Properties predicted by machine learning for known or invented materials.

Ba2Mg9Zn5Te13Se3 (P21/c) | ML-r2SCAN+rVV10 and r2SCAN | total IR intensity 4462 km/mol
Tl2US4 (I4/mmm) | ML-r2SCAN + spin-orbit coupling | VB spin-splitting coefficient α 0.000 eV Å
Fe$_2$Ga$_2$O$_{11}$SeTe$_2$ (P6$_3$/mmc, hexagonal) | ML-r2SCAN+rVV10 | m*$_h$,∥c 20 m_e
Ag$_2$Se (Fm$\bar{3}$m, cubic) | ML-r2SCAN + spin-orbit coupling | r2SCAN gap with SOC 0.1 eV